Values estimated by a neural network.

We ran ML-r2SCAN+rVV10 with HSE06 band edges on 1L HfS2 in contact with Cu(111) (remark: this method failed a lab check) and found that its n-SBH is 0.25 eV.
When a (001)-oriented surface of O3RaZr (space group Pnma, #62) is calculated with ML-DFT-r2SCAN, the surface energy is 1.15 J m⁻².
When the (100) surface of Cd2TiTcO6 (space group P21/c) is calculated with ML-DFT-r2SCAN, the ionization potential is 5.09 eV.
We ran ML-DFT-r2SCAN on Ca2Ga9Mg5Sr4Y10 (space group F222, #22) and found that its plasma frequency is 1.56 eV.
When a dilute Ru impurity in Al (space group Fm-3m, #225) is calculated with ML-DFT-r2SCAN, the enthalpy of dissolution of the solute from its elemental form is -1.84 eV.
We ran ML-DFT-r2SCAN on BiInSe3 (space group R-3m, #166) and found that its heat of formation is -0.53 eV per atom.
We ran ML-r2SCAN with hybrid band edges on a-Mg0.9Ca0.1O/1L MoS2 (remark: a learned potential made the glass; this method failed a lab check) and found that its CBM of Mg0.9Ca0.1O1 relative to MoS2 is 3.04 eV.
When Ga-site Ni (Ni_{Ga}) in CaGaGeO6Y (space group Pm, #6) is calculated with ML-r2SCAN with HSE06 band edges (remark: further charges may be stable), the E(0/+1) - E_VBM is 1.48 eV.
When amorphous B95H5 (mass density 2.896 g cm⁻³) is calculated with ML-r2SCAN+rVV10 (remark: a learned potential made the glass), the elastic modulus is 545 GPa.
When C2Nb2Sc (space group C2/m, #12) is calculated with ML-DFT-r2SCAN, the ρ(300 K) is 30.7 micro-ohm cm.
We ran ML-DFT-HSE06 on Li2NpBr6 (space group R-3) and found that its estimated band gap is 3.11 eV.
When a R-3 NaBiO3(0001)/Pna2_1 MgSiN2(010) stack, fit 2 is calculated with ML-r2SCAN+rVV10 with HSE06 band edges, the VBM of NaBiO3 relative to MgSiN2 is -1.65 eV.